Every entry in this file is a machine-learned estimate of what the listed functional would return, not a calculated or measured result. Some random noise has been added.

The entry for Zr at an interstitial site attached to the vacancy-centred BeV cluster in Ge records the estimated HSE06 interstitial trapping energy (energy before capture minus energy after, neutral charge states throughout) as 3.6 eV.
What does estimated HSE06 give for the overall cluster binding energy (all species neutral, positive when more stable than the fully separated parts) of the SbS3V complex in silicon? 9.9 eV.
If you need the binding energy (separated minus paired, all defects neutral) for Bi at a site normally held by Ge and Mo substituting for Ge in adjacent positions in the germanium lattice, estimated HSE06 gives about 1.0 eV.
For a system consisting of a substitutional Ga atom as a nearest neighbour of a single Cu interstitial in germanium, the estimated HSE06 neutral binding energy (referenced to the two isolated neutral defects, positive if pairing is favoured) is 1.0 eV.
Note that the estimated HSE06 binding energy (energy released when two neutral defects form a neutral pair) for one Ag atom in place of a host Si atom as a nearest neighbour of Al at a site normally held by Ge in SiGe, ordered as zinc blende (the real alloy is random) is 0.3 eV.
The neutral-state binding energy that estimated HSE06 assigns to the H_i defect and the Bi-on-Ge substitution on neighbouring sites in Ge is about 0.6 eV.
Estimated neutral binding energy (referenced to the two isolated neutral defects, positive if pairing is favoured) for one Ba atom in place of a host Si atom and O substituting for Ge on neighbouring sites in SiGe, ordered as zinc blende (the real alloy is random) (estimated HSE06): 3.43 eV.
The estimated HSE06 data give the sequential binding energy (energy with which the preformed neutral cluster holds one further neutral interstitial) for the B_i defect bound to the dopant-decorated vacancy BeV in germanium as 5.1 eV.
